Note: every value here is a machine-learned estimate of the named method's result; none was calculated or measured. Some random noise has been added.

The relaxed separation work for an interface holding C at 6.9 atoms per nm² between Au(001) and In2O3(110) (bixbyite structure) (remark: this method failed a lab check: a work of adhesion's change between two substrates), according to ML-r2SCAN+rVV10, is 1.25 J/m².
The ML-r2SCAN+rVV10 data give the work of separation for the Pd(001)/RuO2(101) (rutile structure) junction incorporating a sheet density of 9.6e14 S atoms per cm² (remark: this method has passed no lab check, and failed one on pairs that react) as about 0.6 J/m².
For the total binding energy of a vacancy whose nearest neighbours include one P and three Mg in germanium (remark: all defects neutral), ML-HSE06 yields about 4.4 eV.
In the case of Al(111) bonded to Nb-ended NbB2(0001) (aluminium diboride structure) with 1.0e15 atoms/cm² of O in between (remark: not checked against measurements), the relaxed separation energy per unit area from ML-r2SCAN is 1.72 J/m2.
With exchange and correlation described by ML-r2SCAN, the interfacial segregation energy (energy at the preferred interface site, taking the semiconductor interior as zero) for substitutional S at the interface between Mo3Ge and Si(001) (remark: an idealized interface) is -2.3 eV.
With the ML-HSE06 functional, the defect-defect binding energy for the Si_O substitutional defect and one C atom in place of a host Ge atom on neighbouring sites in rutile GeO2 (remark: all defects neutral) works out to 3.0 eV.
For reference, the ML-r2SCAN work of separation (relaxed, with the impurity staying on whichever surface gives the lower energy) for TiN(001) deposited over Mg at a coverage of 0.29 ML on CrB-type VB(111) (remark: not checked against measurements) is 0.9 J/m².
For the relaxed work of adhesion of Au(001) on β-gallia-type Ga2O3(010) with 1.0e15 Mn atoms per square centimetre where the two meet (remark: not checked against measurements), ML-r2SCAN yields about 2.34 J/m2.
